Wherever a method is named below, the value is a machine-learned estimate of what it would give, not a calculation or measurement. Some random noise has been added.

In the surrogate r²SCAN+rVV10 description of an overlayer of rhodium(111) on platinum silicide (011) with aluminum at a dose of 1.0e15 cm^-2 at the buried interface (remark: this method has passed no lab check, and failed one on pairs that react), the relaxed separation work (lower of the values for leaving the impurity on the film or on the substrate) is 3.22 J/m^2.
Next is an overlayer of iridium(001) on rhenium trioxide (110) with 2.5e14 zirconium atoms per square centimetre at the buried interface (remark: this method has passed no lab check, and failed one on pairs that react), where surrogate r²SCAN+rVV10 puts the relaxed adhesion energy (work per area to split the interface, minimized over which surface keeps the impurity) at 2.20 J/m^2.
The relaxed separation energy per unit area that surrogate r2SCAN assigns to the copper(111)/B-ended rhenium diboride (0001) interface after the addition of boron at a coverage of 0.78 ML (remark: not checked against measurements) is 1.7 J/m^2.
For a layer of lead(111) on a substrate of ruthenium diboride (110) with 5.5e14 sulfur atoms per square centimetre sandwiched between them (remark: this method has passed no lab check, and failed one on pairs that react), surrogate r²SCAN+rVV10 gives the work of adhesion (energy per area to part the interface into relaxed surfaces, leaving the impurity where the energy is lower) as 0.70 J/m^2.
For the yttrium(0001)-on-Ta-ended ditantalum boride (001) interface carrying 3.7 atoms/nm² of carbon (remark: this method has passed no lab check, and failed one on pairs that react), we find the surrogate r²SCAN+rVV10 relaxed separation work to be 3.3 J/m^2.
The short answer is that the surrogate r²SCAN+rVV10 impurity-modified work of separation for the Cu3Au(111)/calcium fluoride (111) boundary decorated with sulfur at an areal density of 12.4 nm^-2 (remark: this method failed a lab check: a work of adhesion's change between two substrates) is 0.4 J/m^2.
We consider iridium(111) in contact with yttrium fluoride (111) across an interface containing zirconium at an areal density of 5.0 nm^-2 (remark: this method failed a lab check: a work of adhesion's change between two substrates), for which the surrogate r²SCAN+rVV10 impurity-modified work of separation is 1.10 J/m^2.
For the rhodium(001)-on-zirconium silicate (101) interface carrying a sheet density of 9.3e14 fluorine atoms per cm² (remark: not checked against measurements), the surrogate r2SCAN work of separation after relaxation is 0.7 J/m^2.
For the separation energy per unit area (after relaxation, impurity kept on the side that minimizes the energy) of a film of titanium nitride (001) on nickel disilicide (110) with an amount of hydrogen equivalent to 0.61 ML at the interface (remark: not checked against measurements), surrogate r2SCAN yields 0.0 J/m^2.
This section concerns the strontium(111)/Al-ended vanadium aluminum carbide (0001) interface after the addition of boron at a coverage of 0.57 ML (remark: not checked against measurements), whose relaxed work of separation in surrogate r2SCAN is 1.7 J/m^2.
